Surrogate-model predictions

## monoclinic ZrO2, first-neighbour pair formed by Si substituting for O and one Cu atom in an interstitial position
ML-estimated HSE06 results
charge-conserving binding energy for Si_O(+2) + Cu_i(+1) → Si_O–Cu_i(+3): 0.61 eV

## cubic diamond (C), N in an interstitial position neighboring vanadium in an interstitial position
estimated HSE06 results
binding energy (positive if they attract) (Fermi level at mid-gap): 4.08 eV